Surrogate-model predictions

{"formula": "baddeleyite-type HfO2", "case": "N substituting for O in the first coordination shell of the Hf-on-O substitution", "xc": "surrogate HSE06", "binding energy in the neutral charge state [eV]": 3.51}
{"formula": "wurtzite GaN", "case": "Li at an interstitial site paired with F on the N sublattice at nearest-neighbour distance", "xc": "estimated HSE06", "pair binding energy (F_N(+2) + Li_i(+1) → F_N–Li_i(+3)) [eV]": -1.01}
{"formula": "diamond cubic Si", "case": "complex of Se occupying one Si site and a single Be atom replacing Si at nearest-neighbour separation", "xc": "surrogate HSE06", "binding energy (positive if they attract) (between neutral defects) [eV]": 3.55}
{"formula": "zinc-blende GaAs", "case": "complex of Se at an As site and Si at a Ga site", "xc": "ML-HSE06", "binding energy (positive if they attract) (Se_As(+1) + Si_Ga(+1) + 2 e⁻ → Se_As–Si_Ga(0)) [eV]": -0.1}
{"formula": "Si2N2O", "sg": "Cmc21", "case": "Te on N's site next to interstitial Ni", "xc": "ML-HSE06", "Fermi-level-dependent binding energy at the valence band's top [eV]": -1.2}
{"formula": "hafnon, HfSiO4", "case": "one Ag atom in place of a host Si atom directly beside Sc substituting for Hf", "xc": "surrogate HSE06", "binding energy (positive if they attract) (between neutral defects) [eV]": 0.96}
{"formula": "beta-Ga2O3", "sg": "C2/m", "case": "single Sr atom replacing Ga as a nearest neighbour of the Ta-on-Ga substitution", "xc": "surrogate HSE06", "fixed-charge binding energy (q = -1) [eV]": 0.16}
{"formula": "bixbyite In2O3", "case": "1NN complex of a single La atom replacing In with an extra C atom between lattice sites", "xc": "ML-estimated HSE06", "complex binding energy, La_In(0) + C_i(+4) → La_In–C_i(+4) [eV]": 0.34}
{"formula": "α-Al2O3", "sg": "R-3c", "case": "Br_O-V_Al pair", "xc": "ML-estimated HSE06", "energy gain upon Br_O(+1) + v_Al(-2) → Br_O–v_Al(-1) [eV]": 3.3}
{"formula": "cubic BN", "case": "1NN complex of substitutional Sb on the B site with the Ge_B substitutional defect", "xc": "estimated HSE06", "pair binding energy (Ge_B(+1) + Sb_B(+1) → Ge_B–Sb_B(+2)) [eV]": -0.82}
{"formula": "antiferrodistortive SrTiO3", "case": "single Zr atom replacing Ti paired with interstitial Co at nearest-neighbour distance", "xc": "estimated HSE06", "binding energy associated with Zr_Ti(0) + Co_i(+2) → Zr_Ti–Co_i(+2) [eV]": -0.08}
{"formula": "β-Si3N4", "sg": "P63/m", "case": "As_Si-Re_Si complex", "xc": "estimated HSE06", "complex binding energy for total charge +2 [eV]": -0.45}
{"formula": "m-ZrO2", "case": "Cl on O's site next to W on Zr's site", "xc": "ML-predicted HSE06", "equilibrium binding energy at the host's own trapped hole's level [eV]": -0.9}
{"formula": "crystalline InGaZnO4, with Ga and Zn ordered in rows", "case": "complex of Nb at a site normally held by Zn and the Sc-on-Ga substitution at nearest-neighbour separation", "xc": "estimated HSE06", "fixed-charge binding energy for Nb_Zn(+1) + Sc_Ga(0) → Nb_Zn–Sc_Ga(+1) [eV]": 0.15}
{"formula": "diamond (C)", "case": "1NN complex of one C atom in an interstitial position with interstitial Li", "xc": "ML-estimated HSE06", "binding energy (positive if they attract) (C_i(-1) + Li_i(+1) → C_i–Li_i(0)) [eV]": 4.21}
{"formula": "rock-salt MgO", "case": "Li substituting for Mg paired with a N atom occupying an O site", "xc": "estimated HSE06", "binding energy (attraction positive) for Li_Mg(-1) + N_O(0) → Li_Mg–N_O(-1) [eV]": 0.19}